compound  method  remark  electron barrier [eV]
SrHg (110) on top of ZnTe (111)B, coincidence cell 3  ML-r2SCAN+rVV10 with HSE06 band edges  this method failed a lab check  0.89
Pm-3m TaIr3(111) on R-3m RbSmO2(0001)  ML-r2SCAN+rVV10 with HSE06 band edges  this method failed a lab check; 4f levels left out  4.22
Pm-3m YPd3(110) on Fm-3m NaCl(100)  ML-r2SCAN+rVV10 with HSE06 band edges  this method failed a lab check  2.05
Zn (0001) on top of BaHfN2 (001)  ML-r2SCAN+rVV10 with HSE06 band edges  this method failed a lab check  1.11
Fm-3m NiSi2(111) on P42/mnm SnO2(100), fit 2  ML-r2SCAN+rVV10 with HSE06 band edges  this method failed a lab check  -0.41
In (001) on top of trigonal GeO2 (10-10)  ML-r2SCAN+rVV10 with HSE06 band edges  this method failed a lab check  1.54
P42/mnm MoO2(001) on Pnma SrV2O6(001)  ML-r2SCAN+rVV10 with HSE06 band edges  this method failed a lab check  0.78
V (100) on top of SrZnO2 (001)  ML-r2SCAN+rVV10 with HSE06 band edges  this method failed a lab check  0.45
P-421c Pd4S(001) on Pnma Sb2Se3(101)  ML-r2SCAN+rVV10 with HSE06 band edges  this method failed a lab check  0.71
hexagonal Co (0001) on top of LaAsTe (101)  ML-r2SCAN+rVV10 with HSE06 band edges  this method failed a lab check  0.13
TaN (10-10) [P-62m] on top of MoSe2 (0001)  ML-r2SCAN+rVV10 with HSE06 band edges  this method failed a lab check  0.43
Ag (100) on top of AgScSe2 (0001)  ML-r2SCAN+rVV10 with HSE06 band edges  this method failed a lab check  0.83
Ta2C (0001) on top of Sc2Si2O7 (110)  ML-r2SCAN+rVV10 with HSE06 band edges  this method failed a lab check  1.34
Cd (10-10) on top of NaI (100)  ML-r2SCAN+rVV10 with HSE06 band edges  this method failed a lab check  2.05
Ca (111) on top of Th3N4 (0001)  ML-r2SCAN+rVV10 with HSE06 band edges  this method failed a lab check  0.37
P-3m1 Ta2C(01-11) on I-42m Cu2ZnSiTe4(001)  ML-r2SCAN+rVV10 with HSE06 band edges  this method failed a lab check  0.53